These calculated values have been blurred a little, so none is exact

4H-SiC, interstitial H next to interstitial H / approximate HSE06 / energy of the 0/-2 transition below the conduction band bottom 0.54 eV
quartz (SiO2) (space group P3221), nearest-neighbor pair of nitrogen at an oxygen site and magnesium at a silicon site / approximate HSE06 (remark: Mg_Si–N_O(-3) may not be converged; Mg_Si–N_O can rearrange into a lower defect) / -2/-3 transition level relative to the CBM (downward) 2.08 eV